However they are worded, all statements below give machine-learned estimates of the named method's results, not calculations or measurements. Some random noise has been added.

In ML-estimated r²SCAN, the segregation energy (negative when the best interface site is more stable than a site inside the semiconductor) associated with interstitial B at the junction of Pt and Si(111) (remark: an idealized interface) is -4.01 eV.
Note that the ML-estimated r²SCAN best-site segregation energy (interface minus semiconductor interior) for Mg substituting for Si at an interface site in the Mg/Si(100) stack (remark: an idealized interface) is -2.4 eV.
In the case of interstitial Cr at the Ti2Pd/Si(110) interface (remark: an idealized interface), the bulk-to-interface transfer energy (dopant energy at the best interface site minus that in the semiconductor) from ML-estimated r²SCAN is -2.14 eV.
We consider Bi on the Si sublattice at the boundary between Si(100) and a film of Pt3Pb (remark: an idealized interface), for which the ML-estimated r²SCAN segregation energy (minimum dopant energy over interface sites minus its energy within the semiconductor) is about -1.05 eV.
The solute segregation energy (energy with the dopant at its preferred interface site less that with it in the semiconductor) obtained with ML-estimated r²SCAN for a-Zr0.7La0.3O1.85 on Si(100) with Fe at an interstitial site at the interface (remark: an idealized interface; a learned potential made the glass) is 0.2 eV.
The entry for Sc at an interstitial site located at the SiGe(110)/V3Ge (relaxed from COD 1538974) boundary (remark: an idealized interface) records the ML-estimated r²SCAN dopant segregation energy (best interface site relative to the semiconductor interior, negative if the interface is preferred) as -2.1 eV.
ML-estimated r²SCAN dopant segregation energy for the Gd/SiGe(100) interface with Zn at an interstitial site (remark: an idealized interface): -2.3 eV.
ML-estimated r²SCAN puts the segregation energy (dopant energy at the best interface site minus that inside the semiconductor) for In substituting for Ge at the boundary between Ge(100) and a film of a-La2O3 (remark: an idealized interface; a learned potential made the glass) at -0.6 eV.
In this work, the interface segregation energy (lowest-energy interface site minus semiconductor bulk site) for substitutional N on the Si site at the interface that Si(110) forms with PdGa5 (remark: an idealized interface) at the ML-estimated r²SCAN level is about -2.4 eV.
Going by ML-estimated r²SCAN, the segregation energy per atom (most stable interface position minus a position inside the semiconductor) for an interface between Nb3Au2 and Ge(100) containing Sc at an interstitial site (remark: an idealized interface) should be -2.1 eV.
The table lists the ML-estimated r²SCAN dopant segregation energy for a single Sc interstitial placed at the Na-on-Ge(110) interface (remark: an idealized interface) as -2.4 eV.
Within the ML-estimated r²SCAN approximation, the interfacial dopant segregation energy for the Co interstitial at the interface between a-Zr0.9Al0.1O1.95 and Si(100) (remark: an idealized interface; a learned potential made the glass) takes the value -0.19 eV.
For the interfacial segregation energy of an interstitial Li atom where NbIr meets SiGe(100) (remark: an idealized interface), ML-estimated r²SCAN yields -1.66 eV.
Using ML-estimated r²SCAN, we find that the segregation energy (minimum dopant energy over interface sites minus its energy within the semiconductor) for a single As atom replacing Si at the interface between Ni2Si and SiGe(110) (remark: an idealized interface) is -0.4 eV.
Based on ML-estimated r²SCAN, the interfacial segregation energy for one Ru atom in an interstitial position at the boundary between Si(111) and a film of CuZn (relaxed from COD 9008814) (remark: an idealized interface) is estimated at about -1.3 eV.
Applied to the a-ScTaO4/SiGe(100) interface with one S atom in place of a host Si atom (remark: an idealized interface; a learned potential made the glass), ML-estimated r²SCAN gives the interfacial segregation energy as -2.1 eV.
